A fitted model's guesses for possibly hypothetical materials (not calculations).

With ML-r2SCAN + SOC, we obtain for C17H17BrO3 (space group P-1) a r2SCAN gap with the coupling of 3.33 eV.